Within an ML model of the study of adsorption in HSE06 (starting from r²SCAN's structures), a zinc-blende PoZn(110) slab is found to have a ΔE_H* (HSE06) of 1.2 eV. Al2CuNiTa (P4mm, #99) was studied in ML-DFT-r2SCAN, where its predicted band gap Eg equals 0.0 eV. CLu2Si2Zr2 (I4/mmm, #139) was studied in ML-DFT-r2SCAN, where its formation energy equals -0.8 eV per atom. Within ML-r²SCAN with HSE06's shift, melt-quenched amorphous Te0.61Bi0.25Si0.14O1.88 (remark: a learned potential made the glass; this method failed a lab check) is found to have a predicted Tauc band gap of 3.7 eV.